Surrogate-model predictions for possibly hypothetical materials:

With ML-r²SCAN, we obtain for CoNi15 in P4/mmm, no. 123 a formation energy per atom of 0.0 eV atom⁻¹.
With ML-r²SCAN+rVV10, we obtain for Tl2MgNpS4 in P2/m a formation energy per atom of -1.3 eV atom⁻¹.
Calculations on Zr12Al19Ge2Mo15Ru12 in P4mm, no. 99 with ML-r²SCAN yield a formation energy per atom of -0.5 eV atom⁻¹.
With ML-r²SCAN, we obtain for YMnC2 in Cmcm a formation energy per atom of -0.3 eV atom⁻¹.
With ML-r²SCAN, we obtain for AlGeS3 in P-31m, no. 162 a formation energy per atom of -0.8 eV atom⁻¹.
With ML-r²SCAN+U, we obtain for CeNiTeO6 in P42nm a formation energy per atom of -2.0 eV atom⁻¹.
Calculations on Ni27Au14Ge10 in P-3, no. 147 with ML-r²SCAN yield a formation energy per atom of -0.1 eV atom⁻¹.
Calculations on AlGeSiP in R3m, no. 160 with ML-r²SCAN yield a formation energy per atom of -0.3 eV atom⁻¹.